Output of a DFT surrogate for real and hypothetical materials (not calculations).

ML-r²SCAN with HSE06 band edges run on ScAu on β-Ga2O3(100) (remark: this method failed a lab check) finished: n-type Schottky barrier = 0.04 eV
ML-r²SCAN with HSE06 band edges run on TaMoN/ZnO(0001) interface (remark: this method failed a lab check) finished: n-type Schottky barrier = -0.62 eV
ML-r²SCAN with HSE06 band edges run on MoNi4 on Si(110) (remark: this method failed a lab check) finished: n-type Schottky barrier = 0.55 eV
ML-r²SCAN with HSE06 band edges run on RhTe2/ZnTe(001) interface (remark: this method failed a lab check) finished: n-type Schottky barrier = 1.69 eV
ML-r²SCAN with HSE06 band edges run on ScCu/AlGaN2(10-10) interface (remark: this method failed a lab check) finished: n-type Schottky barrier = 1.47 eV
ML-r²SCAN with HSE06 band edges run on YSe/AlAs(110) interface (remark: this method failed a lab check) finished: n-type Schottky barrier = 1.04 eV
ML-r²SCAN with HSE06 band edges run on Co/Si(110) interface (remark: this method failed a lab check) finished: n-type Schottky barrier = 0.58 eV
ML-r²SCAN with HSE06 band edges run on Pd3Sn/AlGaN2(0001) interface (remark: this method failed a lab check) finished: n-type Schottky barrier = 1.90 eV
ML-r²SCAN with HSE06 band edges run on Sc3FeC4/SiGe(001) interface (remark: this method failed a lab check) finished: n-type Schottky barrier = 0.41 eV
ML-r²SCAN with HSE06 band edges run on GdB2/CdTe(110) interface (remark: this method failed a lab check; 4f levels left out) finished: n-type Schottky barrier = 0.04 eV
ML-r²SCAN with HSE06 band edges run on Mg2Er/Si(001) interface, with Sn segregation (remark: this method failed a lab check; 4f levels left out) finished: n-type Schottky barrier = 0.16 eV
ML-r²SCAN with HSE06 band edges run on VSb2/diamond(001) interface (remark: this method failed a lab check) finished: n-type Schottky barrier = 4.06 eV
ML-r²SCAN with HSE06 band edges run on TiGa3/Cd2SeTe(110) interface (remark: this method failed a lab check) finished: n-type Schottky barrier = -0.13 eV
ML-r²SCAN with HSE06 band edges run on ScAu/6H-SiC(000-1) interface (remark: this method failed a lab check) finished: n-type Schottky barrier = 1.19 eV
ML-r²SCAN with HSE06 band edges run on MoPt2Si3/AlAs(110) interface (remark: this method failed a lab check) finished: n-type Schottky barrier = 0.99 eV
ML-r²SCAN with HSE06 band edges run on TaPt3 on α-Ga2O3(0001) (remark: this method failed a lab check) finished: n-type Schottky barrier = 0.94 eV